an ML model of the study of a defect (r²SCAN, against HSE06's band edges) predicts that the point defect C_O in Cu2GeO3 (space group Cc) (remark: further charges may be stable) has a defect formation energy E_f (EF at midgap, most favorable chemical potentials) of 3.98 eV.
an ML model of the study of adsorption in HSE06+D4 (starting from r²SCAN's structures) gives the (0001) surface of PdMn8Ge4Te8 (space group P3m1) an energy of adsorption of hydrogen from D4-corrected HSE06 of 0.21 eV.
ML-r²SCAN+rVV10 with HSE06 band edges gives C2/c BiO2(100) on Fd-3m Si(111) a valence band lineup (BiO2 measured from Si) of -1.12 eV.
ML-r2SCAN gives RbScS2 (space group R-3m) (at 300 kelvin) a κ_lat without phonon-isotope scattering of 4.5 W/(m·K).